Surrogate-model predictions

1. monoclinic HfO2, complex of an extra O atom between lattice sites and an interstitial Ni atom at nearest-neighbour separation: ML-estimated HSE06 binding energy of the pair in charge state +3 0.29 eV
2. Hf0.5Zr0.5O2 in hafnia's polar orthorhombic form, with Hf and Zr in alternate (001) planes, nearest-neighbour configuration of the Re-on-Zr substitution and one Y atom in place of a host Hf atom: surrogate HSE06 reaction energy gain for Re_Zr(-4) + Y_Hf(-1) → Re_Zr–Y_Hf(-5) -0.39 eV
3. rock-salt MgO, Be_Mg substitutional defect next to K occupying one Mg site: ML-HSE06 binding energy (positive if they attract) (Fermi level at the conduction band's bottom) 0.53 eV
4. wurtzite GaN, Ga_i interstitial beside Ba in place of one Ga atom: ML-estimated HSE06 complex binding energy for total charge 0 1.1 eV
5. monoclinic ZrO2 (P21/c), nearest-neighbour pair of Se at a site normally held by O and one H atom in an interstitial position: ML-predicted HSE06 binding energy associated with Se_O(0) + H_i(+1) → Se_O–H_i(+1) 0.28 eV
6. diamond cubic Si, single Bi atom replacing Si directly beside substitutional Pd on the Si site: estimated HSE06 binding energy of the pair in charge state -1 0.79 eV
7. sapphire (Al2O3), Ca on Al's site next to Zn on Al's site: ML-predicted HSE06 fixed-charge binding energy for Ca_Al(0) + Zn_Al(0) → Ca_Al–Zn_Al(0) 0.58 eV
8. quartz-type GeO2, Ta replacing a Ge atom paired with Y substituting for Ge: ML-HSE06 binding energy (positive if they attract) (Ta_Ge(+1) + Y_Ge(+1) → Ta_Ge–Y_Ge(+2)) 0.16 eV
9. molybdenite (MoS2) (P63/mmc), nearest-neighbour pair of the Be-on-Mo substitution and As at a site normally held by Mo: estimated HSE06 neutral-state association energy 0.72 eV
10. SiGe, ordered as zinc blende (the real alloy is random), Cu on the Ge site paired with a Pt_Si substitution: ML-estimated HSE06 complex binding energy, Cu_Ge(0) + Pt_Si(+1) → Cu_Ge–Pt_Si(+1) 1.43 eV
11. beta-Ga2O3, Fe on the Ga sublattice paired with the Cl interstitial at nearest-neighbour distance: ML-predicted HSE06 binding energy at E_F = mid-gap 0.2 eV
12. β-SiC, one Se atom in place of a host C atom next to the Be_Si substitutional defect: estimated HSE06 binding energy (positive if they attract) (Fermi level at the valence band's top) 1.7 eV
13. B4 ZnO, complex of C at an O site and a H interstitial: ML-estimated HSE06 E_B (neutral) 1.97 eV
14. rutile SnO2, magnesium in place of one tin atom beside gallium at a tin site: estimated HSE06 fixed-charge binding energy (q = -2) 0.09 eV
15. bixbyite In2O3, Hf_In-Fe_i pair: ML-HSE06 charge-conserving binding energy for Hf_In(+1) + Fe_i(+1) → Hf_In–Fe_i(+2) -0.42 eV
16. zinc-blende InP (F-43m), La occupying one In site immediately neighbouring the Ta-on-In substitution: ML-HSE06 binding energy for all-neutral constituents 0.11 eV